Nb3Re2Sn2 in I4/mmm by ML-r²SCAN => heat of formation -0.10 eV atom⁻¹